Estimates for ideal, clean interfaces

Q: What does surrogate r2SCAN+rVV10 give for C15 YPt₂(111) covered by monoclinic MoO₂(100)?
A: The W_sep is 2.85 J/m2.

Task: estimate the surrogate r2SCAN+rVV10 result for cubic VH₂(111) covered by C15 YRh₂(111).
Answer: W_sep 2.64 J/m2

Q: What does surrogate r2SCAN+rVV10 give for orthorhombic PdSe₂(001) covered by tetragonal AlInAs₂(112) [zincblende (110)]?
A: The W_sep is 0.36 J/m2.

Task: estimate the surrogate r2SCAN+rVV10 result for orthorhombic Pb₂OClF(010) covered by double perovskite Ca₃WO₆(001).
Answer: W_sep 0.54 J/m2